Estimated by a model fitted to DFT

- Fm-3m Pt(111) on I4/mmm TaNi2(001): ML-r²SCAN+rVV10 work of separation 4.6 J/m2